Estimates for ideal, clean interfaces

Rh(111) on C-ended Ti3AlC(001) (antiperovskite structure) / estimated r2SCAN+rVV10 (remark: this method has passed no lab check, and failed one on pairs that react) / interfacial work of separation: 4.66 J m⁻²